Sc5Nb2Te6S5 in Cmmm | ML-r2SCAN meta-GGA | ρ(300 K) 117 μΩ-cm